{"formula": "film of fcc Ag(111) on γ-Sr₂GeSe₄(010), coincidence cell 2", "xc": "ML-r²SCAN+rVV10 with HSE06 band edges", "remark": "this method failed a lab check", "n-SBH [eV]": 0.99}